These calculated values have been blurred a little, so none is exact.

The approximate HSE data give the metastable transition level below conduction band (-2/-3) for an yttrium vacancy (VY) in cubic Y₂O₃ (Ia-3) as about 3.9 eV.
With approximate HSE06+SOC, the hole barrier from the first layer into the second for an Al₀.₃₇₅Ga₀.₆₂₅As/GaAs heterostructure, pseudomorphic on GaAs(001) is -0.12 eV.
In approximate r²SCAN, the energy relative to the main interface site (in place of As, in the eighth atomic layer of GaAs) associated with In₀.₂₅Ga₀.₇₅As on (001) GaAs with O substitution for As at the interface (impurity sheet density 1.56×10¹⁴ cm⁻²) is about 0.27 eV.
For ScCu2Ga on CdS(000-1) (remark: this method failed its lab check), the approximate r2SCAN with HSE06 band edges hole barrier is 2.13 eV.
We report the approximate HSE transition level above valence band (0/-2) for the scandium–fluorine complex (Sc(Si)–Fᵢ) in 4H-SiC as about 1.25 eV.
For the segregation energy per defect of Σ9(114) Mo GB + S_Mo (loose site), approximate HSE06 (VASP, on a learned potential's structure, coarse mesh) yields about -1.4 eV.
Modelling the carbon–phosphorus complex (CN–PSi) in β-Si₃N₄ (P6₃/m) with approximate HSE, one finds that the binding energy (positive if they attract) (between neutral defects) is about 4.22 eV.
For a system consisting of a-ZrO₂ covered by Pt₃Ir (remark: a learned potential made the glass), the approximate r²SCAN unrelaxed work of separation is 1.86 J/m².
In the approximate r2SCAN+rVV10 with HSE06 band edges description of Pa-3 PtAs2(110) on Pm-3m RbGeI3(110), the valence offset (film less substrate) is -1.6 eV.
Method: approximate r²SCAN; property: metastable transition level above valence band (-1/-2); structure: the lanthanum–nitrogen complex (LaHf–NO) in monoclinic HfZrO₄ (Pc, chemically ordered alloy); value: about 1.72 eV.
For MoS₂(0001) (P6₃/mmc) deposited on GaSe(0001) (P-6m2), the conduction offset (film less substrate) at the approximate r2SCAN+rVV10 with HSE06 band edges level of theory is -0.4 eV.
The approximate HSE number for the energy relative to the main interface site (as an interstitial, in the interior of AlN) of the copper interstitial at the interface between AlN and the GaN(0001) substrate (impurity sheet density 2.85×10¹⁴ cm⁻²) is 0.5 eV.
